Surrogate-model predictions

At the ML-predicted r2SCAN+rVV10 level, LaRh (001) [Cmcm] on a FeP2 (101) [Pnnm] substrate (remark: this method failed a lab check: work of separation) shows a W_sep of 2.77 J/m^2.

According to ML-predicted r2SCAN+rVV10, P63/mmc Sr(0001) on Fm-3m DyH2(110) has a W_sep of 0.94 J/m^2.

According to ML-predicted r2SCAN+rVV10, Cu (110) [Fm-3m] on a Ta3AlC2 (0001) [P63/mmc] substrate has a W_sep of 4 J/m^2.

According to ML-predicted r2SCAN+rVV10, CoSi (111) [P213] on an YIr2 (111) [Fd-3m] substrate has a W_sep of 3.63 J/m^2.

According to ML-predicted r2SCAN+rVV10, PrB6 (111) [Pm-3m] on a Nb5Si3 (101) [I4/mcm] substrate has a W_sep of 3.05 J/m^2.

At the ML-predicted r2SCAN+rVV10 level, Ag2F (10-10) [P-3m1] on a Hf2S (0001) [P63/mmc] substrate shows a W_sep of 4.16 J/m^2.

At the ML-predicted r2SCAN+rVV10 level, Pm-3m MgAg(111) on I4mm BaSrTi2O6(110) [perovskite (100)] (remark: this method failed a lab check: work of separation) shows a W_sep of 1.77 J/m^2.

According to ML-predicted r2SCAN+rVV10, SrRuO3 (100) [Pnma] on a Nb2Se3 (10-1) [P21/m] substrate has a W_sep of 0.93 J/m^2.

At the ML-predicted r2SCAN+rVV10 level, C (0001) [P63/mmc] on a TiRu (110) [Pm-3m] substrate shows a W_sep of 1.26 J/m^2.

According to ML-predicted r2SCAN+rVV10, P63mc PbI2(0001) on P-421m BaTe3(101) has a W_sep of 0.24 J/m^2.

At the ML-predicted r2SCAN+rVV10 level, LaScO3 (001) [Pnma] on a Pb2ZrTiO6 (100) [I4mm] [perovskite (110)] substrate shows a W_sep of 3.11 J/m^2.

At the ML-predicted r2SCAN+rVV10 level, Pd4Se (100) [P-421c] on a BiO2 (100) [C2/c] substrate (remark: this method failed a lab check: work of separation) shows a W_sep of 1.72 J/m^2.

At the ML-predicted r2SCAN+rVV10 level, AlP (110) [F-43m] on a KMgF3 (100) [Pm-3m] substrate shows a W_sep of 0.61 J/m^2.

At the ML-predicted r2SCAN+rVV10 level, TaB (010) [Cmcm] on a KrF2 (101) [I4/mmm] substrate (remark: this method failed a lab check: work of separation) shows a W_sep of 6.32 J/m^2.

According to ML-predicted r2SCAN+rVV10, Fm-3m LuS(100) on P-3m1 Tm2O2S(0001) (remark: this method failed a lab check: work of separation) has a W_sep of 1.96 J/m^2.

At the ML-predicted r2SCAN+rVV10 level, Fm-3m ScSb(100) on Pmmm KAuO2(010) (remark: this method failed a lab check: work of separation) shows a W_sep of 0.25 J/m^2.